LaPt2/CdSe(000-1) contact by ML-r2SCAN -> interfacial energy per unit area (γ_int) -0.33 J m-2
HfW2/GaN(000-1) contact by ML-r2SCAN -> interfacial energy per unit area (γ_int) -0.71 J m-2